Machine-learning estimates, not calculations

GeO2 in P42/mnm, interstitial Mn in charge state +2, rutile by ML-estimated r2SCAN => kinetic barrier to long-range diffusion 0.51 eV
4H-SiC, substitutional W on the Si sublattice diffusing with a Si vacancy in charge state -2 by surrogate r2SCAN => long-range migration barrier 3.85 eV
monoclinic Ga2O3, 1NN complex of a single Ta atom replacing Ga with one S atom in place of a host O atom by estimated HSE06 (remark: shallow levels aren't counted) => transition level above valence band (+6/+4) 0.76 eV
monoclinic ZrO2, Ba_Zr-Y_Zr pair by surrogate HSE06 (remark: shallow levels aren't counted) => location of ε(+1/0) above the valence band edge 0.48 eV